According to ML-r²SCAN+rVV10, YNF<sub>3</sub> [C2/c] (remark: without LO-TO splitting) has an ω<sub>max</sub>(Γ) of 2376 cm^-1.

At the ML-DD-RSH-CAM level, O vacancy in Y3InO6 [R-3] (remark: further charges may be stable) shows an acceptor ionization energy (0/−) of 6.07 eV.

According to ML-r²SCAN+rVV10, monolayer WSSe (S side down) in contact with Cu (111) has a rigid work of separation of 0.84 J m-2.

At the ML-HSE06 level, amorphous Ga34Sb19Si6Se41 (remark: a learned potential made the glass) shows an estimated band gap (tail states excluded) of 1.92 eV.